These calculated values have been blurred a little, so none is exact

2H-WSe2, first-neighbour pair formed by the P-on-Se substitution and a single Cl atom replacing Se; approximate HSE06; binding energy (positive if they attract) (Cl_Se(+1) + P_Se(-1) → Cl_Se–P_Se(0)): 0.34 eV
α-Al2O3, F substituting for O paired with Ge at a site normally held by Al at nearest-neighbour distance; approximate HSE06; energy released by the reaction F_O(+1) + Ge_Al(-1) → F_O–Ge_Al(0): 1.29 eV
α-quartz SiO2, Ga_Si substitutional defect in the first coordination shell of one Ga atom in place of a host Si atom; approximate HSE06; binding energy for E_F pinned at the conduction band's bottom: -1.18 eV
monoclinic HfO2, substitutional aluminum on the hafnium sublattice paired with scandium at a hafnium site; approximate HSE06 (remark: the host may rearrange around Al_Hf–Sc_Hf(0); the host may rearrange around Al_Hf(+1); the host may rearrange around Sc_Hf(+1)); Fermi-level-dependent binding energy at the host's own trapped hole's level: 1.01 eV